Surrogate-model predictions

fluorite CaF₂, Al–Na defect pair (Al_Ca–Na_Ca) / surrogate HSE06 hybrid DFT / complex binding energy (positive if bound) for (Al_Ca-Na_Ca) (q = -2) from Al_Ca (q = -1) + Na_Ca (q = -1) -0.23 eV